Calculated results with some random noise added

{"formula": "monoclinic HfO2", "sg": "P21/c", "case": "Ba on Hf's site next to Ti on Hf's site", "xc": "approximate HSE06", "E_bind (energy released on pairing) for Fermi energy at the conduction band edge [eV]": -0.18}
{"formula": "wurtzite GaN", "case": "C–Li complex (C(N)–Li(Ga))", "xc": "approximate HSE06", "remark": "C_N–Li_Ga can rearrange into a lower defect", "E_bind (energy released on pairing) for Fermi energy at mid-gap [eV]": -0.29}
{"formula": "α-Al2O3", "case": "Ca–N complex (Ca(Al)–N(O))", "xc": "approximate HSE06", "remark": "the host may rearrange around Ca_Al–N_O(+2)", "E_bind (energy released on pairing) for (Ca(Al)-N(O))^2+ from Ca(Al)^0 + N(O)^2+ [eV]": 3.21}
{"formula": "ordered Hf0.5Zr0.5O2", "sg": "Pc, no. 7", "case": "La–Y complex (La(Zr)–Y(Hf)), alloy with ordered site occupancy", "xc": "approximate HSE06", "E_bind (energy released on pairing) for (La(Zr)-Y(Hf))^0 from La(Zr)^0 + Y(Hf)^0 [eV]": 0.17}
{"formula": "monoclinic ZrO2", "sg": "P21/c", "case": "Ti on Zr's site next to a vacancy of Zr", "xc": "approximate HSE06", "remark": "Ti_Zr–v_Zr can rearrange into a lower defect; v_Zr can rearrange into a lower defect", "E_bind (energy released on pairing) for (Ti(Zr)-V(Zr))^4- from Ti(Zr)^0 + V(Zr)^4- [eV]": 0.28}
{"formula": "c-In2O3", "case": "Ti–vacancy complex (Ti(In)–V(In))", "xc": "approximate HSE06", "E_bind (energy released on pairing) for neutral defects [eV]": 1.27}
{"formula": "w-AlN", "case": "Ge–vacancy complex (Ge(Al)–V(N))", "xc": "approximate HSE06", "remark": "Ge_Al–v_N(-4) may not be converged", "E_bind (energy released on pairing) for (Ge(Al)-V(N))^4- from Ge(Al)^- + V(N)^2- + e⁻ [eV]": 3.27}
{"formula": "4H-SiC", "case": "B–F complex (B(C)–F(i))", "xc": "approximate HSE06", "E_bind (energy released on pairing) for (B(C)-F(i))^+ from B(C)^0 + F(i)^+ [eV]": 1.85}
{"formula": "diamond cubic Si", "sg": "Fd-3m, no. 227", "case": "N–Sn complex (N(Si)–Sn(Si))", "xc": "approximate HSE06", "E_bind (energy released on pairing) for neutral defects [eV]": -0.2}
{"formula": "beta-Ga2O3", "sg": "C2/m, no. 12", "case": "Ca–Zn complex (Ca(Ga)–Zn(Ga))", "xc": "approximate HSE06", "E_bind (energy released on pairing) for (Ca(Ga)-Zn(Ga))^2- from Ca(Ga)^- + Zn(Ga)^- [eV]": -0.44}
{"formula": "low quartz (SiO2)", "case": "Ge–N complex (Ge(Si)–N(O))", "xc": "approximate HSE06", "E_bind (energy released on pairing) for (Ge(Si)-N(O))^- from Ge(Si)^0 + N(O)^- [eV]": 0.01}